ML-r2SCAN+rVV10 gives amorphous 69.5Ta₂O₅-18.6HfO₂-11.9TiO₂ (mol%) (remark: a learned potential made the glass) a Young's modulus of 97 GPa.
ML-r2SCAN+rVV10 gives amorphous 68.1Al₂O₃-31.9ZrO₂ (mol%) (remark: a learned potential made the glass) a Young's modulus of 154 GPa.
ML-r2SCAN+rVV10 gives amorphous 37.4GeO₂-17In₂O₃-31.6SiO₂-14ZnO (mol%) (remark: a learned potential made the glass) a Young's modulus of 77 GPa.
ML-r2SCAN+rVV10 predicts that a-C₈₁Ga₁₉ (ρ = 2.525 g/cm³) (remark: a learned potential made the glass) has a Young's modulus of 275 GPa.
ML-r2SCAN+rVV10 gives amorphous W80Y14Mo6 oxide (remark: a learned potential made the glass) a Young's modulus of 39 GPa.
ML-r2SCAN+rVV10 predicts that amorphous 56.2SiO₂-21.6HfO₂-8.1B₂O₃-14.1TiO₂ (mol%) (remark: a learned potential made the glass) has a Young's modulus of 68 GPa.
ML-r²SCAN predicts that amorphous Co60Fe16Ta10Cu14 (remark: a learned potential made the glass; the modulus is about 15% above a fully relaxed glass's) has a Young's modulus of 152 GPa.
ML-r²SCAN predicts that amorphous W₉₁Nb₉ alloy (remark: a learned potential made the glass; the modulus is about 15% above a fully relaxed glass's) has a Young's modulus of 219 GPa.
ML-r2SCAN+rVV10 gives amorphous C46Si39N15 at 3.075 g/cm³ (remark: a learned potential made the glass) a Young's modulus of 320 GPa.
ML-r2SCAN+rVV10 gives amorphous 38.8La₂O₃-56.1HfO₂-5Y₂O₃ (mol%) (remark: a learned potential made the glass) a Young's modulus of 100 GPa.
ML-r2SCAN+rVV10 predicts that amorphous As20Se77S3 (remark: a learned potential made the glass) has a Young's modulus of 13 GPa.
ML-r2SCAN+rVV10 predicts that amorphous 33.1La₂O₃-52.9SiO₂-14Li₂O (mol%) (remark: a learned potential made the glass) has a Young's modulus of 77 GPa.
ML-r2SCAN+rVV10 gives a-Ge₅₃Te₂₆S₂₁ (remark: a learned potential made the glass) a Young's modulus of 35 GPa.
ML-r²SCAN gives amorphous Ni₄₄Ti₃₅W₁₀Si₁₁ alloy (remark: a learned potential made the glass; the modulus is about 15% above a fully relaxed glass's) a Young's modulus of 139 GPa.
ML-r²SCAN gives amorphous Fe₄₉P₁₅B₁₆Zr₂₀ alloy (remark: a learned potential made the glass; the modulus is about 15% above a fully relaxed glass's) a Young's modulus of 147 GPa.
ML-r²SCAN predicts that amorphous Co₆₈Ga₂₇B₅ alloy (remark: a learned potential made the glass; the modulus is about 15% above a fully relaxed glass's) has a Young's modulus of 133 GPa.
ML-r2SCAN+rVV10 predicts that amorphous Ta67Cu28Ti5 oxide (remark: a learned potential made the glass) has a Young's modulus of 91 GPa.
ML-r2SCAN+rVV10 predicts that a-Al₄₁Te₂₁Se₃₈ (remark: a learned potential made the glass) has a Young's modulus of 35 GPa.
ML-r2SCAN+rVV10 predicts that amorphous 31.6La₂O₃-56.6HfO₂-11.8TiO₂ (mol%) (remark: a learned potential made the glass) has a Young's modulus of 103 GPa.
ML-r2SCAN+rVV10 gives amorphous 78.4HfO₂-13.6Ta₂O₅-8TiO₂ (mol%) (remark: a learned potential made the glass) a Young's modulus of 135 GPa.
ML-r2SCAN+rVV10 predicts that amorphous Si86Zr14 oxynitride with 6% N (remark: a learned potential made the glass) has a Young's modulus of 75 GPa.
ML-r2SCAN+rVV10 predicts that amorphous Ta₈₅C₁₂Ni₃ alloy (ρ = 2.372 g/cm³) (remark: a learned potential made the glass) has a Young's modulus of 186 GPa.
ML-r²SCAN gives amorphous W₈₁B₇Ni₁₂ alloy (remark: a learned potential made the glass; the modulus is about 15% above a fully relaxed glass's) a Young's modulus of 224 GPa.
ML-r2SCAN+rVV10 gives amorphous Ni67Si30Al3 oxide (remark: a learned potential made the glass) a Young's modulus of 91 GPa.
ML-r2SCAN+rVV10 gives a-C₆₆H₃₄ (ρ = 1.872 g/cm³) (remark: a learned potential made the glass) a Young's modulus of 138 GPa.
ML-r2SCAN+rVV10 gives a-Sn₂₁Se₅₃Al₂₆ (remark: a learned potential made the glass) a Young's modulus of 32 GPa.
ML-r2SCAN+rVV10 predicts that amorphous Al79Si13Hf8 oxynitride with 70% N (remark: a learned potential made the glass) has a Young's modulus of 210 GPa.
ML-r2SCAN+rVV10 predicts that amorphous 74SnO₂-10.5Al₂O₃-15.5ZnO (mol%) (remark: a learned potential made the glass) has a Young's modulus of 132 GPa.
ML-r2SCAN+rVV10 gives a-La₇₀H₃₀ (ρ = 3.190 g/cm³) (remark: a learned potential made the glass) a Young's modulus of 98 GPa.
ML-r2SCAN+rVV10 gives a-Mg₂₀Se₆₈S₁₂ (remark: a learned potential made the glass) a Young's modulus of 21 GPa.
ML-r2SCAN+rVV10 gives amorphous 83.5Ga₂O₃-16.5SiO₂ (mol%) (remark: a learned potential made the glass) a Young's modulus of 110 GPa.
ML-r2SCAN+rVV10 gives amorphous 65HfO₂-35GeO₂ (mol%) (remark: a learned potential made the glass) a Young's modulus of 116 GPa.